Approximate values from a learned model for possibly hypothetical materials (not calculations):

- Mg4V3O7 (space group I4/mmm), Ir on Mg's site: ML-r²SCAN, against HSE06's band edges ionisation energy of the defect's deepest level with respect to the closer band edge 1.2 eV
- MgGaSe3 (space group Pnma): ML-r²SCAN+U shifted to the HSE06 gap estimated absorption onset relative to the band gap 0.22 eV
- tetragonal SrCrPdP2 (space group No. 119): ML-r²SCAN magnetic moment 0.48 Bohr magnetons per atom
- trigonal La2MgAlNi3Sn6Pt2 (space group No. 156): ML-r²SCAN estimated electronic band gap Eg with SOC included 0.0 eV
- HgCdTe2(100) (P-4m2) [zincblende (110)]/KLuS2(10-11) (R-3m) heterointerface: ML-r²SCAN+rVV10 with HSE06 band edges conduction band offset (HgCdTe2 relative to KLuS2) -1.7 eV
- La3Os2O9 (space group P-1): ML-r²SCAN ionic dielectric constant 18
- SrTiO3(110) (Pm-3m)/LaSeF(0001) (P6_3/mmc) heterointerface: ML-r²SCAN+rVV10 with HSE06 band edges conduction band offset (SrTiO3 relative to LaSeF) -0.9 eV
- monoclinic SiH18C15S4N6O10 (space group No. 14): ML-r²SCAN+rVV10 shifted to the HSE06 gap birefringence (λ = 589 nm) 0.4
- trigonal PrCrTeO6 (space group No. 163), at 300 K: ML-r²SCAN+U 4ph percentage of the scattering rate of heat-carrying modes 4.6
- monoclinic SrMo2O6 (space group No. 12), at 300 K: ML-r²SCAN+U percentage of lattice thermal conductivity from wave-like tunnelling 6
- trigonal V2AgAuGe2 (space group No. 156): ML-r²SCAN DOS(EF) 0.35 per eV per atom
- monoclinic Ho2CaO4 (space group No. 12), at 300 K: ML-r²SCAN lattice thermal conductivity 6 W/m-K